Machine-learning estimates, not calculations

crystal	space group	system	theory	remark	result
baddeleyite-type HfO2	-	Ca_Hf-P_Hf complex	estimated HSE06	-	energy released by the reaction Ca_Hf(-2) + P_Hf(-3) → Ca_Hf–P_Hf(-5) -0.79 eV
bulk 2H-MoS2	-	nearest-neighbor pair of interstitial Li and Nb in place of one Mo atom	ML-estimated HSE06	-	binding energy (positive if they attract) (Nb_Mo(-1) + Li_i(+1) → Nb_Mo–Li_i(0)) 0.37 eV
rock-salt MgO	-	As_O substitution paired with a Ni atom occupying a Mg site	surrogate HSE06	-	binding energy of the 0 complex 1.08 eV
4H-SiC	-	N_C-Zn_Si complex	surrogate HSE06	-	binding energy (positive if they attract) (N_C(+1) + Zn_Si(-2) → N_C–Zn_Si(-1)) 1.81 eV
B3 AlAs	-	complex of Ag at an Al site and an extra, interstitial Cu atom	surrogate HSE06	shallow levels aren't counted	position of the +1/0 level above the VBM 0.21 eV
monoclinic ZrO2	-	single Zr atom replacing O directly beside one Ni atom in an interstitial position	surrogate HSE06	shallow levels aren't counted	(0/-1) level measured from the valence band maximum 4.57 eV
Hf0.5Zr0.5O2 in hafnia's polar orthorhombic form, with Hf and Zr in alternate (001) planes	-	interstitial Na with a single O vacancy as its nearest neighbour	estimated HSE06	shallow levels aren't counted	-1/-2 level relative to the VBM 5.49 eV
zinc-blende GaAs	-	Hf on interstitial sites with charge +2	ML-predicted HSE06	-	migration barrier 1.71 eV
crystalline InGaZnO4, with Ga and Zn ordered in rows	-	interstitial Mn as a nearest neighbour of Si substituting for O	ML-predicted HSE06	-	association energy for Si_O(+6) + Mn_i(+2) → Si_O–Mn_i(+8) -2.18 eV
wurtzite GaN	-	Si_Ga-Ti_Ga pair	ML-HSE06	shallow levels aren't counted	thermodynamic +2/+1 level above the valence band 2.35 eV
BeO	-	S interstitial [0], wurtzite	estimated r2SCAN	-	migration barrier 1.51 eV
rutile GeO2	P42/mnm	complex of a F_O substitution and an extra, interstitial N atom	ML-HSE06	-	binding energy (positive if they attract) (F_O(+1) + N_i(+2) → F_O–N_i(+3)) -0.59 eV